Machine-learning estimates, not calculations

ML-r2SCAN+rVV10 gives LaGa2(0001)/VIr3(110) an interface separation energy of 3.95 J/m².

ML-r2SCAN+rVV10 predicts that F-43m GaP(110) on Cmc21 SrBi2Ta2O9(100) has an interface separation energy of 0.95 J/m².

ML-r2SCAN+rVV10 predicts that Pt2Si(101)/NiAs(10-11) has an interface separation energy of 2.4 J/m².

ML-r2SCAN+rVV10 predicts that P6/mmm BaAg5(11-21) on I4/mmm In(001) has an interface separation energy of 1.48 J/m².

ML-r2SCAN+rVV10 gives Co2FeAl(110)/AlInAs2(001) [zincblende (100)] (remark: this method failed a lab check: work of separation) an interface separation energy of 1.82 J/m².

ML-r2SCAN+rVV10 gives Cu(111)/PtIn2(110) an interface separation energy of 2.48 J/m².

ML-r2SCAN+rVV10 predicts that I4/mmm KAgO(101) on Fm-3m Ba2MgWO6(111) has an interface separation energy of 0.91 J/m².

ML-r2SCAN+rVV10 predicts that Nb3B2(110)/Zr5Si3(10-10) has an interface separation energy of 4.97 J/m².

ML-r2SCAN+rVV10 gives Fd-3m TiW(100) [bcc (100)] on I4/mcm RbN3(001) (remark: this method failed a lab check: work of separation) an interface separation energy of 1.82 J/m².

ML-r2SCAN+rVV10 gives ScPt(110)/NbSi2(10-10) an interface separation energy of 3.16 J/m².

ML-r2SCAN+rVV10 gives Im-3m Cs(110) on Pmn21 Cu2CdSiSe4(010) (remark: this method failed a lab check: work of separation) an interface separation energy of 0.62 J/m².

ML-r2SCAN+rVV10 gives PtSi(011)/Li(100) an interface separation energy of 2.22 J/m².

ML-r2SCAN+rVV10 gives CuAu(101) on HfO2(001) (baddeleyite structure) (remark: this method failed a lab check: a work of adhesion's change between two substrates) a work of interfacial separation per unit area of 1.05 J/m².

ML-r2SCAN+rVV10 gives SrNb4O6(001)/Ba2ZrO4(001) (remark: this method failed a lab check: work of separation) an interface separation energy of 2.37 J/m².

ML-r2SCAN+rVV10 predicts that Ca(001) on CaCO3(10−14) (remark: this method failed a lab check: a work of adhesion's change between two substrates) has a work of interfacial separation per unit area of 0.85 J/m².

ML-r2SCAN+rVV10 gives Fe3O4(111)/Be(0001) an interface separation energy of 2.38 J/m².

ML-r2SCAN+rVV10 gives NbP(103)/KErTe2(0001) (remark: this method failed a lab check: work of separation) an interface separation energy of 0.35 J/m².

ML-r2SCAN+rVV10 gives TaB2(0001)/Gd2BiO2(001) an interface separation energy of 3.06 J/m².

ML-r2SCAN+rVV10 gives Mo3Si(100)/CuAu3(100) an interface separation energy of 3.67 J/m².

ML-r2SCAN+rVV10 predicts that YPt2(100)/Sb2Te(0001) has an interface separation energy of 1.72 J/m².

ML-r2SCAN+rVV10 gives TiRu(111)/RhSi(111) an interface separation energy of 4.77 J/m².

ML-r2SCAN+rVV10 gives P-6m2 WN(10-10) on Pnma Ir2Si(001) an interface separation energy of 1.58 J/m².

ML-r2SCAN+rVV10 gives P6222 NbSi2(0001) on F-43m NbRuSb(110) (remark: this method failed a lab check: work of separation) an interface separation energy of 3.33 J/m².

ML-r2SCAN+rVV10 gives Au(111)/monoclinic BiVO4(11-1) (remark: this method failed a lab check: work of separation) an interface separation energy of 0.61 J/m².

ML-r2SCAN+rVV10 predicts that TaAs2(10-1)/Cu2CdSiTe4(001) (remark: this method failed a lab check: work of separation) has an interface separation energy of 0.61 J/m².

ML-r2SCAN+rVV10 gives Y2C(0001)/TbHg(110) an interface separation energy of 2.05 J/m².

ML-r2SCAN+rVV10 gives Au(111)/rhombohedral Ga2O3(0001) (remark: this method failed a lab check: work of separation) an interface separation energy of 0.92 J/m².

ML-r2SCAN+rVV10 gives AuSn(0001)/Sn(110) an interface separation energy of 1.79 J/m².

ML-r2SCAN+rVV10 predicts that MoP(10-10)/Bi2Ru2O7(100) has an interface separation energy of 1.31 J/m².

ML-r2SCAN+rVV10 gives Sr4P2O(001)/AgTaF6(001) an interface separation energy of 1.47 J/m².

ML-r2SCAN+rVV10 gives Pt2Ge3(100)/Lu(10-11) an interface separation energy of 4.1 J/m².

ML-r2SCAN+rVV10 predicts that Ru(10-11)/TaGe2(10-10) has an interface separation energy of 4.59 J/m².